Properties predicted by machine learning for materials that may not exist

We ran ML-r2SCAN on paired Y-on-Sn and Sn-on-Y antisites in RuSnY4 (F-43m) (charge: 0) and found that its energy cost of swapping two nearby atoms is 2.4 eV.
We ran ML-r²SCAN+rVV10 on bilayer SrPTe3 (remark: this method failed a lab check) and found that its interlayer separation energy is 0.27 J m⁻².